All results below come from a machine-learned surrogate that estimates what the named method would give; none is a calculation or measurement. Some random noise has been added.

Going by estimated r2SCAN, the work of adhesion (energy per area to part the interface into relaxed surfaces, leaving the impurity where the energy is lower) for the In(101)/B-terminated MgB2(0001) junction incorporating Al at 2.7 atoms per nm² (remark: not checked against measurements) should be 1.45 J/m².
Note that the estimated r2SCAN relaxed interfacial work of separation for a film of Pb(001) on Mo2C(111) with a sheet density of 4.8e14 B atoms per cm² at the interface (remark: not checked against measurements) is 1.3 J/m².
For a system consisting of the H-Au pair (H_i–Au_i) in germanium, the estimated HSE06 E_b (isolated defects minus complex) for neutral pair from neutral constituents is 1.21 eV.
Within the estimated r2SCAN+rVV10 approximation, the work of separation for Pd(111) in contact with WC-terminated W2C(110) across an interface containing 1.3e15 Zr atoms per square centimetre (remark: this method has passed no lab check, and failed one on pairs that react) takes the value 5.3 J/m².
In estimated HSE06, the binding energy (positive if they attract) (between neutral defects) associated with a V_Si-Zr_Ge pair in zinc-blende Si0.5Ge0.5 (modeled as an ordered alloy) is 3.4 eV.
